MgMn$_5$S$_8$ (space group P$\bar{6}$, hexagonal) | ML-r2SCAN | shear modulus 25.7 GPa
RbSbO$_3$–LaScO$_3$ heterointerface on a (001) LaScO$_3$ substrate | an ML model of a dielectric-dependent hybrid with spin–orbit coupling (remark: this method failed a lab check) | electron barrier from the first layer into the second 3.95 eV
Mg$_2$NiWO$_6$ (space group P1, triclinic) | ML-r2SCAN+U (remark: without LO-TO splitting) | highest zone-center phonon 834 cm⁻¹
glassy Zn$_{17.8}$Sn$_{17}$Ge$_{3.6}$In$_{1.2}$O$_{60.6}$ | ML-r2SCAN+rVV10 (remark: a learned potential made the glass) | Young's modulus 111 GPa
SmCo3B2 (space group P-62m), (10-10) facet | ML-r2SCAN | work function 3.51 eV
glassy ZrBCH (atomic ratio Zr:B:C:H = 12:14:29:45, density 1.889 g/cm³) | ML-r2SCAN (remark: a learned potential made the glass) | static dielectric constant 9.9
amorphous Al74Sn20Si6 oxide | ML-r2SCAN+rVV10 (remark: a learned potential made the glass) | density 4.05 g/cm³
stack of two Nb$_2$Te$_6$I monolayers | ML-r2SCAN+rVV10 (remark: this method failed a lab check) | work of separation 0.309 J/m²
GaSb$_{0.8125}$As$_{0.1875}$–AlAs heterointerface on a (001) GaSb substrate | ML-HSE06 with spin–orbit coupling (remark: this method failed a lab check) | electron barrier from the first layer into the second 0.07 eV
Cs$_2$AuPS$_4$ (space group Pbcm, orthorhombic) | ML-r2SCAN and r2SCAN+rVV10 | static dielectric constant 6.7
glassy Si$_{21.2}$Mg$_{8.6}$Hf$_{4.3}$Ta$_{1.8}$O$_{64.1}$ | ML-r2SCAN (remark: a learned potential made the glass) | static dielectric constant 7.04
Cu2CdPS4 (space group Pmn21), point defect Ni_S | ML-DD-RSH-CAM (remark: further charges may be stable) | transition level above valence band (0/-1) 1.97 eV
Pmn21 Ag3PS4(110) on I4/mmm Na3PaF8(001) | ML-r2SCAN+rVV10 with HSE06 band edges | valence offset (film less substrate) 3.19 eV
CuOsH5 (space group Cmcm) | ML-r2SCAN | formation energy 0.09 eV per atom
C6H4O4S (space group Pbcn) | ML-r2SCAN+rVV10 | hole mass 5.0 m_e
Fe$_4$Ni (space group Amm2, orthorhombic), (011) facet | ML-r2SCAN | work function 4.19 eV
Ag3As6Pd14Rh7 (space group R3m) | ML-r2SCAN | plasma frequency 2.97 eV
a-In2O3–Ga2O3–SnO2 (31.2 mol% In2O3, 28.8 mol% Ga2O3, 40 mol% SnO2) | ML-r2SCAN+rVV10 (remark: a learned potential made the glass) | density 6.31 g/cm³
germanium oxide (space group Ia$\bar{3}$d, cubic), point defect $\mathrm{Ga_{i}}$ | an ML model of the study of a defect (r2SCAN, against HSE06's band edges) (remark: further charges may be stable) | defect's formation energy in mid-gap, under the growth that favours it 0.86 eV
glassy Ta$_{14.8}$La$_{13.5}$Hf$_{3.7}$Mg$_{1.7}$O$_{66.3}$ | ML-r2SCAN+rVV10 (remark: a learned potential made the glass) | density 7.37 g/cm³
Cd$_2$ZrGeN$_4$ (space group Cc, monoclinic) | ML-r2SCAN | formation energy -0.43 eV per atom
GdAsS$_3$O (space group P2/c, monoclinic) | ML-r2SCANh | static dielectric constant 10.3
Ti$_4$AgSi$_4$ (space group C2/m, monoclinic), (111) facet | ML-r2SCAN | surface energy 1.69 J/m²
OsAs$_3$ (space group Im$\bar{3}$, cubic) | ML-r2SCAN | phonon-limited resistivity at 300 K 116 μΩ cm
IrB$_{26}$N$_{27}$ (space group Cm, monoclinic), point defect $\mathrm{N_{i}}$, under the most favorable growth conditions for the defect | ML-r2SCAN with HSE06 band edges (remark: further charges may be stable) | formation energy with Fermi level in mid gap 3.89 eV
BiRh (space group Pm$\bar{3}$m, cubic), (221) facet | ML-r2SCAN+rVV10 | work function 4.27 eV
non-crystalline ZrCu (atomic ratio Zr:Cu = 74:26) | ML-r2SCAN (remark: a learned potential made the glass) | density 6.91 g/cm³
a-SiO$_2$/a-HfO$_2$ interface with Yb–Zr oxide interlayer (cation ratio 75:25) | ML-r2SCAN (remark: a learned potential made the glass; this method failed a lab check; the HfO2 is largely crystalline) | threshold shift -0.199 V
lanthanum metaborate (space group R3, rhombohedral), temperature: 300 | ML-r2SCAN | mean lattice thermal conductivity with one isotope of each element at 300 K by the Boltzmann equation in r2SCAN 12.7 W/(m K)
Be4PoTe3 (space group P-43m), C on Po's site | ML-r2SCAN+rVV10 with HSE06 band edges (remark: further charges may be stable) | transition level above valence band (0/-1) 0.13 eV
Ru$_2$SnTe (space group Pmn2$_1$, orthorhombic) | ML-r2SCAN+rVV10 | formation energy -0.03 eV per atom
CdSiAsP (space group Cc, monoclinic), point defect $\mathrm{Li_{Cd}}$ | ML-DD-RSH-CAM (remark: further charges may be stable) | transition level above valence band (0/-1) 0.00 eV